Estimates, from a fitted model

Columns: ML-estimated direct gap [electronvolts]; ML-estimated Debye θ [kelvins]; ML-estimated band gap [eV]
Zr0.981Hf0.019S0.5Se1.5: 1.5, 228, 1.23
Al0.32In0.68P: 2.4, 348, 2.14
Dy3Pd3Sb4: 1.1, 242, 0.38
Y3C3N7: 4.2, 432, 3.93
BaHf0.9Sn0.1N2: 2.2, 292, 2.08
K2S3Pb: 2.2, 170, 1.84
Sr3CoCl5: 3.0, 232, 2.61
ZnPb6W3O16: 3.6, 223, 3.46
ZrPCl (space group R-3m, No. 166): 1.9, 274, 1.42
C3Br9N4: 3.5, 133, 3.39
Cu3PGe3Se: 1.0, 304, 1.08
Bi0.0584In0.9146S: 1.7, 214, 1.36
K2S4W: 2.6, 168, 2.51
RbNiBO3: 3.9, 364, 3.41
TaPO (space group P21/c, No. 14): 1.3, 441, 1.09
MoS2Cl12: 2.7, 160, 2.29
KEr2Cu3Se5: 2.0, 226, 1.74
Mg4O3: 4.9, 779, 4.71
(CeH3NH3)3Bi2I9: 1.8, 147, 1.57
Cs0.75Rb0.25: 2.4, 43.3, 3.30
BiS0.79ISe0.21: 1.5, 134, 1.43
AlBr (aluminum(I) bromide): 2.5, 213, 2.06
SiFe4C4: 0.78, 624, 0.74
C6Cd2ClH6P9: 3.3, 219, 2.69